Neural-network predictions for real and hypothetical materials:

According to an ML model of a dielectric-dependent hybrid+SOC, the β-Al0.25In0.5Ga1.25O3–β-AlGa0.5In0.5O3 heterointerface, pseudomorphic on β-Ga2O3(−201) (remark: this method failed a lab check) has an electron barrier from the first layer into the second of 0.33 eV.

At the ML model of a dielectric-dependent hybrid+SOC level, the LaScO3–BaTiO3 heterointerface, pseudomorphic on KTa0.5Nb0.5O3(001) (remark: this method failed a lab check) shows an electron barrier from the first layer into the second of -2.82 eV.

According to an ML model of a dielectric-dependent hybrid+SOC, the Sr0.5Pb0.5Ti0.75Ge0.25O3–CaSn0.75Hf0.25O3 heterointerface, pseudomorphic on SrTiO3(001) (remark: this method failed a lab check) has an electron barrier from the first layer into the second of 1.47 eV.

According to an ML model of a dielectric-dependent hybrid+SOC, the SrSnO3–KNb0.25Ta0.75O3 heterointerface, pseudomorphic on BiAlO3(001) (remark: this method failed a lab check) has an electron barrier from the first layer into the second of -0.90 eV.

At the ML model of a dielectric-dependent hybrid+SOC level, the β-AlGaO3–β-In0.5Al1.5O3 heterointerface, pseudomorphic on β-In0.25Ga1.75O3(010) (remark: this method failed a lab check) shows an electron barrier from the first layer into the second of -0.19 eV.

According to an ML model of a dielectric-dependent hybrid+SOC, the NaSb0.25Ta0.75O3–CaTiO3 heterointerface, pseudomorphic on Ca0.5Pb0.5Zr0.5Ge0.5O3(001) (remark: this method failed a lab check) has an electron barrier from the first layer into the second of -0.33 eV.

At the ML model of a dielectric-dependent hybrid+SOC level, SrHf0.5Sn0.5O3/Ba0.5Sr0.5GeO3 on PbTiO3(001) (remark: this method failed a lab check) shows an electron barrier from the first layer into the second of -4.04 eV.

At the ML model of a dielectric-dependent hybrid+SOC level, the Pb0.5Ba0.5HfO3–BaSnO3 heterointerface, pseudomorphic on KNbO3(001) (remark: this method failed a lab check) shows an electron barrier from the first layer into the second of -1.38 eV.

At the ML model of a dielectric-dependent hybrid+SOC level, the β-Al0.5In0.25Ga1.25O3–β-In0.25Al0.75GaO3 heterointerface, pseudomorphic on β-In0.25Ga1.75O3(010) (remark: this method failed a lab check) shows an electron barrier from the first layer into the second of 0.28 eV.

At the ML model of a dielectric-dependent hybrid+SOC level, the PbTi0.5Zr0.5O3–PbTiO3 heterointerface, pseudomorphic on SrSnO3(001) (remark: this method failed a lab check) shows an electron barrier from the first layer into the second of -0.64 eV.

At the ML model of a dielectric-dependent hybrid+SOC level, the β-In0.5Al1.5O3–β-Al0.5In0.25Ga1.25O3 heterointerface, pseudomorphic on β-Ga2O3(001) (remark: this method failed a lab check) shows an electron barrier from the first layer into the second of -0.59 eV.

At the ML model of a dielectric-dependent hybrid+SOC level, the NaTaO3–SrHfO3 heterointerface, pseudomorphic on SrTiO3(001) (remark: this method failed a lab check) shows an electron barrier from the first layer into the second of 1.88 eV.

At the ML model of a dielectric-dependent hybrid+SOC level, the PbHfO3–BiLuO3 heterointerface, pseudomorphic on Ba0.5Pb0.5ZrO3(001) (remark: this method failed a lab check) shows an electron barrier from the first layer into the second of 0.41 eV.

At the ML model of a dielectric-dependent hybrid+SOC level, the Pb0.5Ba0.5SnO3–Pb0.5Ca0.5SnO3 heterointerface, pseudomorphic on SrTiO3(001) (remark: this method failed a lab check) shows an electron barrier from the first layer into the second of 0.91 eV.

According to an ML model of a dielectric-dependent hybrid+SOC, the AgTaO3–CaSn0.5Zr0.5O3 heterointerface, pseudomorphic on BaTiO3(001) (remark: this method failed a lab check) has an electron barrier from the first layer into the second of 2.20 eV.

According to an ML model of a dielectric-dependent hybrid+SOC, the β-Al0.75In0.5Ga0.75O3–β-AlGaO3 heterointerface, pseudomorphic on β-Ga2O3(−201) (remark: this method failed a lab check) has an electron barrier from the first layer into the second of 0.63 eV.